Values estimated by a neural network for possibly hypothetical materials (not first-principles results)

When BaRaNb12O14 [Cmmm] is calculated with ML-DFT-r2SCAN (remark: without LO-TO splitting), the top zone-centre optical mode is 632 cm-1.
When the a-Sr₀.₆Si₀.₄O₁.₄/4H-SiC interface is calculated with ML-r2SCAN with hybrid band edges (remark: a learned potential made the glass; this method failed a lab check), the conduction band offset (CBO, Sr₀.₆Si₀.₄O₁.₄ relative to 4H-SiC) is 0.97 eV.
We ran ML-DFT-r2SCAN on a (121)-oriented KAu₃Ni₃ surface [Pmmn, #59] and found that its ΔE_H* (r2SCAN) is -0.59 eV.
When an In₀.₅₆₂₅Ga₀.₄₃₇₅As₀.₂₅Sb₀.₇₅/gallium antimonide heterostructure on GaAs₀.₃₁₂₅Sb₀.₆₈₇₅(110) is calculated with ML-HSE06 + spin-orbit coupling (remark: this method failed a lab check), the conduction band offset of GaSb with respect to In₀.₅₆₂₅Ga₀.₄₃₇₅As₀.₂₅Sb₀.₇₅ is 0.36 eV.